Zr0.57Ti0.23Hf0.16Ta0.04O2.02 glass was studied in ML-r2SCAN+rVV10 (remark: a learned potential made the glass), where its ΔE_form equals -3.6 eV atom⁻¹.
Within an ML model of a dielectric-dependent hybrid+SOC, β-AlIn0.25Ga0.75O3/β-Al1.5In0.25Ga0.25O3 on a (001) β-Al0.5In0.5GaO3 substrate (remark: this method failed a lab check) is found to have a CBM of β-Al1.5In0.25Ga0.25O3 relative to β-AlIn0.25Ga0.75O3 of 0.3 eV.